However they are worded, all statements below give machine-learned estimates of the named method's results, not calculations or measurements. Some random noise has been added.

For the vacancy-centred S3V cluster in diamond-cubic Ge (Fd-3m) with one Co atom in an interstitial position attached (remark: all defects neutral), we find the ML-predicted DFT-HSE06 binding energy of the added interstitial to be 2.6 eV.
With the ML-predicted DFT-HSE06 functional, the binding energy of the complex (neutral defects, isolated defects minus complex) for a Ba–Ag defect pair (Ba_Ge–Agᵢ) in α-germanium works out to 1.92 eV.
Question: For the Cu_{Ge}-Li_{Ge} associate in Ge, what is the binding energy (positive if they attract) (between neutral defects) in ML-predicted DFT-HSE06? Answer: about 1.3 eV.
The table lists the ML-predicted DFT-HSE06 Eb (energy cost of separating the pair) for neutral defects for a substitutional tantalum dopant complexed with silver at an interstitial site in diamond-cubic germanium as 0.9 eV.
Within ML-predicted DFT-HSE06, the binding energy (positive if they attract) (between neutral defects) for a defect pair of a Be-for-Si substitution and an Au interstitial in zinc-blende SiGe (chemically ordered alloy) comes to 1.5 eV.
The ML-predicted DFT-HSE06 value of the full dissociation energy (cost of separating the cluster into a vacancy and individual dopants, all neutral) for a vacant site bordered by two Ge and two N in substitutional positions in silicon-I is about 6.1 eV.
The ML-predicted DFT-HSE06 result for the binding energy of the complex (positive means attraction) for neutral pair from neutral constituents of an interstitial vanadium atom paired with Si-site Ca in zinc blende Si₀.₅Ge₀.₅ (#216, an ordered alloy) is 2.32 eV.
Modelling a complex of Al at the Si position and an interstitial Pd atom (Al<sub>Si</sub>–Pd<sub>i</sub>) in zinc blende SiGe (ordered alloy phase) with ML-predicted DFT-HSE06, one finds that the binding energy (positive if they attract) (between neutral defects) is 1.3 eV.
The ML-predicted DFT-HSE06 number for the binding energy (positive if they attract) (between neutral defects) of the Cl_i–In_Si complex in silicon-I is about 1.36 eV.
Density functional theory with ML-predicted DFT-HSE06 puts the binding energy (positive if they attract) (between neutral defects) for a substitutional Pd atom adjacent to an interstitial Pt atom in Si-I at 1.6 eV.
For the Al-F pair ($\mathrm{Al_{i}}$–$\mathrm{F_{Si}}$) in diamond cubic Si (No. 227), the pairing energy (positive if bound) for neutral defects at the ML-predicted DFT-HSE06 level of theory is 4.1 eV.
Q: What is the ML-predicted DFT-HSE06 association energy for neutral defects (positive = bound) for the Nb-Se pair (Nb<sub>Si</sub>–Se<sub>Si</sub>) in zincblende Si<sub>0.5</sub>Ge<sub>0.5</sub> (an ordered alloy)? A: about 1.1 eV.
